# ML estimates (not first-principles results)

La₉Pr₆Ag₆Pt₄ [I4/mmm]; ML-r²SCAN+rVV10, from the Fermi surface; average plasma frequency 2.45 eV
Ta₅InAl [P4/mmm]; ML-r²SCAN; plasma frequency 3.92 eV
MgTa₂Pd₉ [I4/mmm]; ML-r²SCAN; plasma frequency 3.12 eV
MgAuP [P3m1]; ML-r²SCAN; plasma frequency 3.90 eV
Ba5Ga2Ge5 [C2/m]; ML-r²SCAN; plasma frequency 2.00 eV
InAgAl [Pnma]; ML-r²SCAN; plasma frequency 6.51 eV
GdZnSn₂ [P4/nmm]; ML-r²SCAN; plasma frequency 4.44 eV
Y₄Mg₅Zr₃Si₃Ni [Fmmm]; ML-r²SCAN; plasma frequency 2.09 eV
La₂Y₂Co₃Ni₆N₄ [P4/mmm]; ML-r²SCAN; r2SCAN plasma frequency 2.39 eV
Ti₂GaO₅ [P6̄m2]; ML-r²SCAN; plasma frequency 1.80 eV
Mn₃SnIr₄Pd₂₄ [Pm3̄]; ML-r²SCAN; plasma frequency 3.18 eV
Ca₂IrPtAl₄ [Amm2]; ML-r²SCAN; plasma frequency 4.33 eV